Approximate values: calculated results with some random noise added.

Approximate DFT-HSE06 puts the (+1/-3) transition level above the valence band for the Sc-C pair (Sc_Zr–C_O) in monoclinic zirconia (P2_1/c) at 2.9 eV.
Based on approximate DFT-r2SCAN, the (+2/0) transition level above the valence band for the Sn-S pair (Sn_In–S_P) in InP (indium phosphide) is estimated at about 0.5 eV.
The approximate DFT-r2SCAN segregation energy from bulk Si0.5Ge0.5 for Te in place of Ge or Si at the interface of Si0.5Ge0.5 on Ge(001) (0.78×10¹⁴ per cm²) (remark: the alloy is an ordered stand-in) is 0.08 eV.
The entry for the Sn–vacancy pair moving on the Ga sublattice in GaAs (gallium arsenide) (doubly negative) records the approximate DFT-HSE06 energy of the highest-lying transition state in which the impurity atom moves as 1.91 eV.
We consider a-Ti0.50Si0.50/Si (wide contact sample 9, dopant: In_Si, plane 4, site 8, NN: 4 Si), for which the approximate HSE06 + spin-orbit coupling E_seg relative to the bulk is about -0.81 eV.
The approximate r²SCAN with hybrid band edges data give the electron injection barrier for an Al0.6Ta0.4O1.9/4H-SiC stack (remark: a learned potential made the glass; this method failed a lab check: barrier for electrons) as 0.3 eV.
In the approximate DFT-r2SCAN description of the Si0.75Ge0.25/Si(001) heterojunction with Mg on an interfacial Ge or Si site (0.84 × 10¹⁴ atoms per square centimeter) (remark: the alloy is an ordered stand-in), the segregation energy from bulk Si0.75Ge0.25 is 0.06 eV.
Here the ΔΦBn for substitutional Al on Si site 3 of plane 2, with 4 Si nearest neighbors, in sample 4 of an amorphous Ni0.50Si0.50 contact to Si is given by approximate r²SCAN (VASP, relaxed) as about 0.25 eV.
If approximate DFT-HSE06 is used for the vacancy-B pair (v_Si–B_C) in 4H-silicon carbide (remark: B_C–v_Si(-1) can rearrange into a lower defect; B_C–v_Si(-2) can rearrange into a lower defect; B_C–v_Si can rearrange into a lower defect), the resulting (-1/-2) double acceptor level above the valence band is about 2.32 eV.
Within approximate DFT-HSE06, the migration barrier in the (0 0 1) plane for the Be–vacancy pair moving on the La sublattice in La2O3 (lanthanum oxide) (P-3m1, hexagonal, net charge -4) (remark: The guest and the vacancy have formal charges of one sign, so they may repel, and be kept together only by the definition) comes to about 0.57 eV.
System: the Y-N pair (Y_Al–N_O) in α-alumina (R-3c); functional: approximate DFT-r2SCAN; lowest total energy found for defects 3.86 Å apart minus that of the nearest pair in the -1 charge state: -0.1 eV.
For reference, the approximate DFT-r2SCAN site-energy difference ΔE (AlN interior − GaN interior) for Cd_Al or Cd_Ga at the AlN/GaN(0001) interface (2.85 × 10¹⁴ atoms per square centimeter) is 0.1 eV.
The predicted binding energy of the complex (positive = bound) for EF at the VBM for the La-F pair (La_Hf–F_O) in zircon-type hafnium silicate, using approximate DFT-HSE06, is about 0.17 eV.
[approximate DFT-r2SCAN] The lowest total energy found for defects 4.54 Å apart minus that of the nearest pair in the -4 charge state for Mg on Hf's site next to Sr on Hf's site in monoclinic HfO2 (P21/c) (remark: Mg_Hf–Sr_Hf(-4) may not be converged) is about -0.1 eV.
With the approximate DFT-HSE06 functional, the metastable (-1/-2) double acceptor level below the conduction band for the Sr-Ca pair (Sr_Zr–Ca_Zr) in monoclinic zirconia (P2_1/c) (remark: the host may rearrange around Ca_Zr–Sr_Zr(-2)) works out to 3.72 eV.
